Approximate values: calculated results with some random noise added.

With the approximate HSE06 hybrid DFT functional, the migration barrier for 3D diffusion for Ti migration by the interstitial mechanism in Y2O3 (Ia-3, bixbyite, charge +4) (remark: r2SCAN's barrier changed by -0.51 eV from the smaller supercell to the larger, so it may not be converged in the cell's size) works out to 1.67 eV.
The approximate HSE06 hybrid DFT functional places the migration barrier in the (0 0 1) plane for W interstitial migration in ordered In0.5Ga0.5As (#115, ordered zinc-blende, doubly positive, unpaired electrons: 2) (remark: The search reached its limit of time before it had tried every likely hop, so a lower path is likelier than usual; If the spin changes on the way, to 4 unpaired electrons, the barrier in HSE06 could be as low as 0.90 eV) at about 0.78 eV.
For Au interstitial migration in Al2O3 (aluminium oxide) (#167, corundum, singly positive), the approximate r2SCAN meta-GGA migration barrier for 3D diffusion is 0.98 eV.
If you need the E_mig along [0 0 1] for B interstitial migration in HfO2 (hafnium dioxide) (#14, monoclinic, triply positive), approximate HSE06 hybrid DFT gives about 0.94 eV.
The table lists the approximate r2SCAN meta-GGA migration barrier in the (0 0 1) plane for Al migration by the interstitial mechanism in GaN (P63mc, wurtzite, charge +3) as 1.0 eV.
For Mn interstitial migration in SiC (carborundum) (#216, 3C, singly positive) (remark: At the highest saddle the closed shell isn't the lowest electronic state; If the spin changes on the way, to 4 unpaired electrons, the barrier in r2SCAN could be as low as 2.45 eV; If the spin changes on the way, to 4 unpaired electrons, the barrier in HSE06 could be as low as 2.24 eV; If the spin changes on the way, to 2 unpaired electrons, the barrier in r2SCAN in the smaller cell could be as low as 3.25 eV), the approximate r2SCAN meta-GGA migration barrier for 3D diffusion is about 3.5 eV.
The table lists the approximate HSE06 hybrid DFT migration barrier for 3D diffusion for Na migration by the interstitial mechanism in C (Fd-3m, diamond-cubic, charge +1) as 1.95 eV.
For Cr interstitial migration in GeO2 (germanium oxide) (#152, α-quartz, triply positive, unpaired electrons: 3), the approximate HSE06 hybrid DFT E_mig along [0 0 1] is 0.3 eV.
